Estimated by a model fitted to DFT

According to ML-DFT-HSE06, W_{i} diffusion in aluminium arsenide (net charge 0) has a migration barrier of 1.72 eV.

At the estimated DFT-HSE06 level, Co migration by the interstitial mechanism in La2O3 in P-3m1 (hexagonal, charge -1) shows a migration barrier of 0.87 eV.

At the estimated DFT-HSE06 level, Li migration by the vacancy mechanism in YOF in R-3m (rhombohedral, on Y's site, paired with a vacancy of Y, charge -5) shows a migration barrier of 2.42 eV.

At the estimated DFT-HSE06 level, H_{i} diffusion in zinc-blende boron monoarsenide in #216 (singly negative) shows a migration barrier of 1.02 eV.

At the ML-predicted DFT-HSE06 level, Fe migration by the interstitial mechanism in WSe2 in P63/mmc (bulk 2H, charge +1) shows a migration barrier of 0.86 eV.

According to ML-estimated DFT-r2SCAN, vacancy-mediated Cl diffusion on the N sublattice in gallium mononitride (triply positive) has a migration barrier of 3.85 eV.

According to estimated DFT-r2SCAN, Nb_{i} diffusion in 4H-carborundum in #186 (net charge +4) has a migration barrier of 2.58 eV.

According to surrogate DFT-r2SCAN, Ge migration by the interstitial mechanism in SnO2 in P42/mnm (rutile, charge +4) has a migration barrier of 0.51 eV.

At the estimated DFT-HSE06 level, B_{i} diffusion in magnesium monoxide (singly positive) shows a migration barrier of 1.97 eV.

According to ML-DFT-r2SCAN, Pt_{i} diffusion in rutile titanium(IV) oxide in #136 (net charge +4) has a migration barrier of 1.66 eV.

According to surrogate DFT-HSE06, Sb_{i} diffusion in zinc-blende ZnS in #216 (singly positive) has a migration barrier of 0.76 eV.

According to surrogate DFT-HSE06, Mo_{i} diffusion in zinc monoselenide (triply positive) has a migration barrier of 1.36 eV.